| compound | space group | method | imaginary part of the interband dielectric function at 3 eV |
|---|---|---|---|
| Au4Ba2GaZn2 | I4/mmm | ML-r²SCAN | 8 |
| C2PTi4 | R-3m | ML-r²SCAN | 14 |
| CaCr5P2Y | P4/mmm | ML-r²SCAN | 14 |
| Ta2Mn2CuNiSe2 | P4/mmm | ML-r²SCAN | 14 |
| BaNiZn | C2/m | ML-r²SCAN | 9 |
| AlGa2Mo12Si | Pmmm | ML-r²SCAN | 25 |
| Ag2Au3Ga2 | C2/m | ML-r²SCAN | 8 |
| C3Mo2W2 | Pmn2_1 | ML-r²SCAN | 20 |
| AuCu2Ni | P4/mmm | ML-r²SCAN | 10 |
| Ag7Mn | Fm-3m | ML-r²SCAN | 3.8 |
| Ti4V5W | P4/mmm | ML-r²SCAN | 20 |
| NNbSc | Pnma | ML-r²SCAN | 12 |
| Al5Cu2La | I4/mmm | ML-r²SCAN | 19 |
| AgHf6Ti2 | P6/mmm | ML-r²SCAN | 15 |
| La3IrMg2Se3 | Pmmm | ML-r²SCAN | 7.3 |
| AuHg2Ta | P4mm | ML-r²SCAN | 17 |